ML estimates for materials that may not exist:

## amorphous 82.4HfO$_2$–8.8Ta$_2$O$_5$–8.8Al$_2$O$_3$ (mol%)
ML-r2SCAN with HSE06's shift results
remark: a learned potential made the glass; this method failed a lab check
predicted Tauc-plot optical bandgap: 5.07 eV

## spinel CdSc$_2$S$_4$, silver-for-cadmium substitution, under the most favorable growth conditions for the defect
ML-r2SCAN with HSE06 band edges results
remark: further charges may be stable
energy of defect formation with the Fermi level at the gap centre: 0.31 eV

## ZnAl$_2$SnN$_4$ (010) (Pc, monoclinic)
ML-DFT-r2SCAN results
valence band maximum below the vacuum level: 5.46 eV

## monolayer h-BN on Sn(100)
ML-r2SCAN+rVV10 results
work per unit area to rigidly separate the interface: 0.30 J/m²